Estimated by a model fitted to DFT

{"formula": "YB₂(101̄1)/BaSnO₃(110) interface", "xc": "ML-predicted r2SCAN+rVV10", "remark": "this method failed a lab check: work of separation", "work of separation [J/m2]": 3.26}
{"formula": "Ti₂Se(010)/SrMg(100) interface", "xc": "ML-predicted r2SCAN+rVV10", "work of separation [J/m2]": 1.76}
{"formula": "HgPo(100)/Pd₁₆S₇(110) interface", "xc": "ML-predicted r2SCAN+rVV10", "work of separation [J/m2]": 1.87}
{"formula": "Zr₅Te₆(101̄0)/PrH₂(111) interface", "xc": "ML-predicted r2SCAN+rVV10", "work of separation [J/m2]": 1.25}
{"formula": "CrO₂(110)/MgRh₂O₄(110) interface", "xc": "ML-predicted r2SCAN+rVV10", "remark": "this method failed a lab check: work of separation", "work of separation [J/m2]": 2.45}
{"formula": "I4/mmm In(101) on Pm-3m ScRh3(100)", "xc": "ML-predicted r2SCAN+rVV10", "work of separation [J/m2]": 3.55}
{"formula": "Ir(111)/NiAl(110) interface", "xc": "ML-predicted r2SCAN+rVV10", "work of separation [J/m2]": 4.85}
{"formula": "Im-3m Ta(110) on P-3m1 Pd3P2S8(0001)", "xc": "ML-predicted r2SCAN+rVV10", "remark": "this method failed a lab check: work of separation", "work of separation [J/m2]": 1.83}
{"formula": "TiTc(100)/YMg(100) interface", "xc": "ML-predicted r2SCAN+rVV10", "work of separation [J/m2]": 3.52}
{"formula": "CuSe₂(101)/Au(110) interface", "xc": "ML-predicted r2SCAN+rVV10", "work of separation [J/m2]": 1.35}
{"formula": "ZrGe(001)/VIr₃(110) interface", "xc": "ML-predicted r2SCAN+rVV10", "work of separation [J/m2]": 3.98}
{"formula": "Fm-3m Rb2O(100) on Pnma CaSc2O4(001)", "xc": "ML-predicted r2SCAN+rVV10", "work of separation [J/m2]": 0.46}